Estimated by a model fitted to DFT

* cubic TbZn (110) on cubic calcium pyrotantalate (110): surrogate r2SCAN+rVV10 (remark: this method failed a lab check: work of separation) W_sep 1.68 J/m²
* hexagonal trititanium aluminide (0001) on cubic barium zirconate (100): surrogate r2SCAN+rVV10 (remark: this method failed a lab check: work of separation) W_sep 1.95 J/m²
* tungsten (100) (Im-3m) on cubic triiron silicide (100): surrogate r2SCAN+rVV10 W_sep 5.54 J/m²
* hexagonal tungsten carbide (11-20) on cubic strontium sulfide (100): surrogate r2SCAN+rVV10 (remark: this method failed a lab check: work of separation) W_sep 1.21 J/m²
* R-3c Ni3C(01-12) on P42/mmc PtS(110): surrogate r2SCAN+rVV10 (remark: this method failed a lab check: work of separation) W_sep 2.84 J/m²
* cubic ScPt (110) on cubic lead (100): surrogate r2SCAN+rVV10 W_sep 1.53 J/m²
* rhombohedral LiPb (11-20) on tetragonal copper aluminum disulfide (110): surrogate r2SCAN+rVV10 (remark: this method failed a lab check: work of separation) W_sep 0.66 J/m²
* Fm-3m SnTe(100) on F-43m GaN(110): surrogate r2SCAN+rVV10 W_sep 1.08 J/m²
* tetragonal HgCdTe2 (001) [zincblende (100)] on cubic potassium hydride (100): surrogate r2SCAN+rVV10 W_sep 0.45 J/m²
* palladium (111)/molybdenum disilicide (101): surrogate r2SCAN+rVV10 (remark: this method has passed no lab check, and failed one on pairs that react) W_sep 4.38 J/m²
* cubic iron disulfide (100) on tetragonal hafnium oxide (100): surrogate r2SCAN+rVV10 W_sep 0.56 J/m²
* cubic HoTl (111) on cubic HfW2 (111): surrogate r2SCAN+rVV10 W_sep 4 J/m²
* tetragonal copper aluminum ditelluride (001) on tetragonal Cu2CdGeTe4 (001): surrogate r2SCAN+rVV10 W_sep 0.58 J/m²
* cubic niobium nitride (100) on cubic tin telluride (100): surrogate r2SCAN+rVV10 (remark: this method failed a lab check: work of separation) W_sep 1.27 J/m²
* cubic MgAu (110) on hexagonal cadmium (0001): surrogate r2SCAN+rVV10 W_sep 1.35 J/m²
* hexagonal niobium gallium carbide (0001) on monoclinic bismuth oxide (010): surrogate r2SCAN+rVV10 (remark: this method failed a lab check: work of separation) W_sep 1.82 J/m²
* orthorhombic Ta3S2 (010) on hexagonal Zr2InN (0001): surrogate r2SCAN+rVV10 W_sep 2.32 J/m²
* cubic HoHg (100) on cubic zinc selenide (110): surrogate r2SCAN+rVV10 (remark: this method failed a lab check: work of separation) W_sep 1.96 J/m²
* cubic sodium (110) on orthorhombic titanium monoboride (001): surrogate r2SCAN+rVV10 W_sep 1.21 J/m²
* hexagonal cadmium (10-11) on cubic platinum (110): surrogate r2SCAN+rVV10 W_sep 3.71 J/m²
* cubic silver (110) on tetragonal cadmium tin phosphide (110): surrogate r2SCAN+rVV10 (remark: this method failed a lab check: work of separation) W_sep 1.41 J/m²
* hexagonal chromium aluminum carbide (0001) on cubic cadmium fluoride (111): surrogate r2SCAN+rVV10 (remark: this method failed a lab check: work of separation) W_sep 2.13 J/m²
* I41/amd TiO2(112) on I41/a BaWO4(001): surrogate r2SCAN+rVV10 W_sep 1.07 J/m²
* rhombohedral KYS2 (10-14) on orthorhombic indium monosulfide (010): surrogate r2SCAN+rVV10 W_sep 0.87 J/m²
* hexagonal manganese antimonide (10-10) on tetragonal Cu2ZnSiTe4 (001): surrogate r2SCAN+rVV10 (remark: this method failed a lab check: work of separation) W_sep 0.66 J/m²
* P21/m NbSe3(001) on P4132 Ta3Al2C(110): surrogate r2SCAN+rVV10 W_sep 2.29 J/m²
* orthorhombic ZrPtGe (001) on titanium dioxide (101) (I41/amd): surrogate r2SCAN+rVV10 (remark: this method failed a lab check: work of separation) W_sep 1.12 J/m²
* cubic gallium antimonide (110) on tetragonal Ca4As2O (001): surrogate r2SCAN+rVV10 W_sep 0.52 J/m²
* P4/mmm CoPt(100) on P-3m1 AgScSe2(10-12): surrogate r2SCAN+rVV10 (remark: this method failed a lab check: work of separation) W_sep 2.16 J/m²
* orthorhombic La2TiO5 (001) on cubic ceria (110): surrogate r2SCAN+rVV10 W_sep 2.24 J/m²
* P6/mmm YSi2(10-10) on Pnma PtSi(011): surrogate r2SCAN+rVV10 W_sep 1.81 J/m²
* P-6m2 MoC(10-10) on I-42d CuBSe2(110): surrogate r2SCAN+rVV10 (remark: this method failed a lab check: work of separation) W_sep 1.49 J/m²